Neural-network predictions for possibly hypothetical materials (not first-principles results):

With ML-DFT-r2SCAN, we obtain for Ti2O3F2 (space group C2) a hole eff. mass of 2.5 m_e.
Calculations on monoclinic lanthanum rhodate (space group P21/c) with ML-DFT-r2SCAN yield a hole eff. mass of 2.5 m_e.
Calculations on monoclinic Sc2CuLiTe4 (space group C2/c) with ML-r2SCAN+rVV10 yield a hole eff. mass of 0.4 m_e.
With ML-DFT-r2SCAN, we obtain for Ruddlesden–Popper Ta2SrK2O7 a hole eff. mass of 4 m_e.
With ML-r2SCAN+rVV10, we obtain for Ag2TlAlSe4 (space group I-4) a hole eff. mass of 0.9 m_e.
With ML-DFT-r2SCAN, we obtain for Rb4IF7 (space group Cm) a hole eff. mass of 19 m_e.
With ML-r2SCAN+rVV10, we obtain for triclinic TlLiBa2Br3Cl3 (space group P-1) a hole eff. mass of 2.6 m_e.
With ML-DFT-r2SCAN, we obtain for orthorhombic HfCa4N4 (space group Pnma) a hole eff. mass of 4 m_e.